Machine-learning estimates for real and hypothetical materials:

* interface between Tl0.5Sn0.5O1.5N0.17 and 4H-SiC: ML-r2SCAN with hybrid band edges (remark: a learned potential made the glass; this method failed a lab check) conduction band step from 4H-SiC to Tl0.5Sn0.5O1.5N0.17 -1.41 eV